Formula & Symmetry & Case & Method & Valence band maximum below the vacuum level [eV] \\
\hline
monoclinic NaCrO3Cl & P2_1/c & (001)-oriented surface, from the bulk band edges & ML-HSE06 & 9.04 \\
tetragonal SrCN2 & I4/mcm & (112)-oriented surface, from the bulk band edges & ML-HSE06 & 4.75 \\
triclinic MoSb2O6 & P-1 & (001)-oriented surface, from the bulk band edges & ML-HSE06 & 7.51 \\
monoclinic CSO4 & P2/c & (010)-oriented surface, from the bulk band edges & ML-r2SCAN+U & 8.39 \\